Values estimated by a neural network for real and hypothetical materials (not first-principles results):

ML-r2SCAN shifted to the HSE06 gap run on Pb4LaV3O13 [R3m] finished: index of refraction at 589 nm = 2.35
ML-r2SCAN shifted to the HSE06 gap + SOC run on Bi1 I1 S4 W1 [C2/m] finished: index of refraction at 589 nm = 3.59